Surrogate-model predictions

At the estimated r²SCAN+rVV10 level, Cmce LaOS(110) on P63mc MgTe(10-10) shows a work of separation per unit area of 0.74 J m⁻².

According to estimated r²SCAN+rVV10, the orthorhombic niobium monoboride (001)/cubic calcium oxide (100) interface (remark: this method failed a lab check: work of separation) has a work of separation per unit area of 1.18 J m⁻².

According to estimated r²SCAN+rVV10, Pm-3m ThTe(111) on Fm-3m DyH2(111) has a work of separation per unit area of 1.3 J m⁻².

According to estimated r²SCAN+rVV10, the hexagonal samarium(0001)/rhombohedral LaCuO2(01-12) interface (remark: this method failed a lab check: work of separation) has a work of separation per unit area of 1.65 J m⁻².

According to estimated r²SCAN+rVV10, the cubic LaMg(110)/antifluorite dirhodium phosphide (110) interface has a work of separation per unit area of 3.56 J m⁻².

At the estimated r²SCAN+rVV10 level, the tetragonal TiGa3(101)/fcc gold(100) interface shows a work of separation per unit area of 2.71 J m⁻².

At the estimated r²SCAN+rVV10 level, R-3 MgTiO3(0001) on C2/c CaGa4O7(20-1) shows a work of separation per unit area of 2.26 J m⁻².

According to estimated r²SCAN+rVV10, the bcc potassium(100)/tetragonal CoPt(101) interface has a work of separation per unit area of 1.49 J m⁻².

According to estimated r²SCAN+rVV10, the silver(111)/B-terminated scandium diboride (11−21) (aluminium diboride structure) interface (remark: this method has passed no lab check, and failed one on pairs that react) has an interface separation energy of 2.28 J m⁻².

At the estimated r²SCAN+rVV10 level, the tetragonal FeNi(001)/cubic YbHg(100) interface shows a work of separation per unit area of 2.58 J m⁻².

At the estimated r²SCAN+rVV10 level, the marcasite-type copper diselenide (010)/bcc tantalum(100) interface shows a work of separation per unit area of 4.12 J m⁻².

According to estimated r²SCAN+rVV10, the cubic trimolybdenum silicide (100)/orthorhombic barium iodide (100) interface (remark: this method failed a lab check: work of separation) has a work of separation per unit area of 0.77 J m⁻².

According to estimated r²SCAN+rVV10, the hexagonal Zr5Al3C(10-10)/cubic titanium nickel tin (110) interface (remark: this method failed a lab check: work of separation) has a work of separation per unit area of 3.11 J m⁻².

According to estimated r²SCAN+rVV10, the trigonal zirconium diselenide (0001)/rhombohedral Ba2NF(0001) interface has a work of separation per unit area of 0.65 J m⁻².

At the estimated r²SCAN+rVV10 level, the hexagonal Sc5Ge3(10-10)/tetragonal zinc tin arsenide (110) interface (remark: this method failed a lab check: work of separation) shows a work of separation per unit area of 2.16 J m⁻².

According to estimated r²SCAN+rVV10, the cubic germanium telluride (100)/tetragonal copper cadmium germanium selenide (001) interface has a work of separation per unit area of 0.53 J m⁻².

At the estimated r²SCAN+rVV10 level, the zirconium(0001)/YLF(112) (scheelite structure) interface (remark: this method failed a lab check: a work of adhesion's change between two substrates) shows an interface separation energy of 0.92 J m⁻².

At the estimated r²SCAN+rVV10 level, the orthorhombic potassium niobate (100)/monoclinic alumina(100) interface shows a work of separation per unit area of 0.75 J m⁻².

At the estimated r²SCAN+rVV10 level, the indium(101)/aluminum nitride (11−20) (wurtzite structure) interface (remark: this method failed its lab check) shows an interface separation energy of 1.1 J m⁻².

According to estimated r²SCAN+rVV10, the C15 YPt2(100)/cubic rubidium selenide (110) interface (remark: this method failed a lab check: work of separation) has a work of separation per unit area of 1.16 J m⁻².

At the estimated r²SCAN+rVV10 level, the hexagonal hafnium(0001)/fcc rhodium(111) interface shows a work of separation per unit area of 5.81 J m⁻².

According to estimated r²SCAN+rVV10, the tetragonal lead titanate (100)/tetragonal AlInAs2(100) [zincblende (110)] interface has a work of separation per unit area of 1 J m⁻².

At the estimated r²SCAN+rVV10 level, Pm-3m NdZn(110) on Pca21 HfO2(210) (remark: this method failed a lab check: work of separation) shows a work of separation per unit area of 1.65 J m⁻².

According to estimated r²SCAN+rVV10, the MAX-phase V2GaC(0001)/cubic cobalt disilicide (110) interface has a work of separation per unit area of 4.95 J m⁻².